# Predictions of a model fitted to DFT for possibly hypothetical materials

ScTaZn2 in I4/mmm, no. 139, neutral V_{Zn}, Zn-rich by ML-r²SCAN → formation enthalpy 1.64 eV
LuCdPSe in Pnma, no. 62, neutral V_{Se}, Se-rich by ML-r²SCAN+rVV10 → formation enthalpy 3.57 eV
LaSiO3 in P21/c, no. 14, neutral V_{O}, O-rich by ML-r²SCAN+U → formation enthalpy 5.82 eV
TiNb3O6 in R-3, neutral O vacancy, O-rich by ML-r²SCAN+U → formation enthalpy 5.95 eV
Ag2ZrTe3 in C2/m, neutral Ag vacancy, Ag-rich by ML-r²SCAN+rVV10 → formation enthalpy 0.25 eV
NdCoSi3 in I4mm, no. 107, neutral V_{Nd}, Nd-rich by ML-r²SCAN → formation enthalpy 4.54 eV
CoMnS2 in I-42d, no. 122, neutral V_{S}, S-rich by ML-r²SCAN → formation enthalpy 3.90 eV
MnPd2Cu in I4/mmm, no. 139, neutral V_{Mn}, Mn-rich by ML-r²SCAN → formation enthalpy 2.13 eV
Fe3Au5 in P4/mmm, no. 123, neutral V_{Au}, Au-rich by ML-r²SCAN → formation enthalpy 0.77 eV
tricalcium tungstate (Ca3WO6) in R-3, no. 148, neutral V_{O}, O-rich by ML-r²SCAN+rVV10 → formation enthalpy 6.37 eV
Cu2CdSnTeS3 in Cm, neutral S vacancy, S-rich by ML-r²SCAN → formation enthalpy 1.72 eV
TlPb2O2I in P21/m, no. 11, neutral V_{O}, O-rich by ML-HSE06 → formation enthalpy 3.29 eV
Cu2Ni3S4 in R-3m, no. 166, neutral V_{Ni}, Ni-rich by ML-r²SCAN+rVV10 → formation enthalpy 1.12 eV
Ba7Nb6O21 in R-3, no. 148, neutral V_{Ba}, Ba-rich by ML-r²SCAN → formation enthalpy 3.25 eV
LaAuGa in P-62m, no. 189, neutral V_{Au}, Au-rich by ML-r²SCAN → formation enthalpy 1.89 eV
RuIn15Sb16 in I-4m2, neutral In vacancy, In-rich by ML-r²SCAN → formation enthalpy 1.71 eV
ZrCuGaGe in P4/nmm, no. 129, neutral V_{Zr}, Zr-rich by ML-r²SCAN → formation enthalpy 3.27 eV
Y3CSe2 in Immm, no. 71, neutral V_{C}, C-rich by ML-r²SCAN → formation enthalpy 1.71 eV
ScRhGaSi2 in Cmcm, no. 63, neutral V_{Ga}, Ga-rich by ML-r²SCAN → formation enthalpy 0.91 eV
InAlTe2 in I4/mcm, neutral Te vacancy, Te-rich by ML-r²SCAN+rVV10 → formation enthalpy 2.63 eV
LaSc3O6 in P212121, no. 19, neutral V_{O}, O-rich by ML-r²SCAN → formation enthalpy 6.67 eV
YAgTe2 in Pnma, no. 62, neutral V_{Te}, Te-rich by ML-r²SCAN+rVV10 → formation enthalpy 2.48 eV
YPt2P4 in Fddd, no. 70, neutral V_{P}, P-rich by ML-r²SCAN → formation enthalpy 1.50 eV
Ti2Mo in Fd-3m, neutral Mo vacancy, Mo-rich by ML-r²SCAN → formation enthalpy 2.80 eV
Ac3AsTe3 in R3c, neutral Te vacancy, Te-rich by ML-r²SCAN → formation enthalpy 4.02 eV
CsMoP2O7 in P21/c, no. 14, neutral V_{Mo}, Mo-rich by ML-r²SCAN → formation enthalpy 3.53 eV
MgRh2Ga in P4/mmm, no. 123, neutral V_{Ga}, Ga-rich by ML-r²SCAN → formation enthalpy 3.83 eV
LaPtP in P-6m2, no. 187, neutral V_{Pt}, Pt-rich by ML-r²SCAN → formation enthalpy 1.74 eV
NaBi in P212121, no. 19, neutral V_{Bi}, Bi-rich by ML-r²SCAN → formation enthalpy 1.03 eV
MgSnIn2 in Cmcm, no. 63, neutral V_{Mg}, Mg-rich by ML-r²SCAN → formation enthalpy 0.55 eV
MnGe in Cmcm, neutral Mn vacancy, Mn-rich by ML-r²SCAN → formation enthalpy 0.81 eV
Si15O8N14 in Cc, no. 9, neutral V_{O}, O-rich by ML-r²SCAN → formation enthalpy 5.43 eV